formula & symmetry & system & method & remark & result \\
\hline
Bi & R$\bar{3}$m & isolated Ru solute atom & ML-r2SCAN+rVV10 & - & heat of solution from its element 2.42 eV \\
Zn$_{3}$SnSb$_{4}$Cl$_{6}$O$_{6}$F$_{3}$ & Pc & neutral missing O atom, O-rich conditions & ML-r²SCAN & - & formation energy 3.38 eV \\
CaPb(PO4)2 & C2/m & - & ML-r²SCAN & - & mean electron effective mass 0.79 electron masses \\
Al$_{0.51}$Si$_{0.38}$Y$_{0.11}$O$_{1.69}$ glass & - & - & an ML model of a learned potential & - & density 2.88 g/cm³ \\
amorphous HfO$_{2}$ covered by TaPd & - & - & ML-r²SCAN & a learned potential made the glass & unrelaxed work of separation 2.37 J/m² \\
GaCoTeO$_{6}$ & P$\bar{3}$1c & calculated at 300 K & ML-r2SCAN+U & - & isotopically pure lattice thermal conductivity 20.4 W/(m K) \\
Ca$_{2}$HfZrBi$_{4}$O$_{12}$ & P$\bar{1}$ & - & ML-DD-r2SCANH with spin-orbit coupling & - & estimated band gap 4.08 eV \\
Ca6LuAs2S9 & P-3m1 & - & ML-r2SCAN+rVV10 & - & bulk modulus 59 GPa \\
As$_{13}$Ge$_{37}$Se$_{11}$Te$_{39}$ glass & - & - & an ML model of a learned potential & - & density 5.07 g/cm³ \\
Cs2AgGaF4Cl2 & I4/mmm & (112) slab & ML-r2SCAN+rVV10 & - & ionization potential 5.99 eV \\
Hf$_{2}$Pd contact to GaAs(110) & - & - & ML-r2SCAN with HSE06 band edges & this method failed a lab check & electron barrier 0.43 eV \\
Rb$_{3}$Sc$_{3}$Si$_{2}$Te$_{6}$S$_{4}$ & P1 & - & ML-HSE06 & - & electronic permittivity 5.44 \\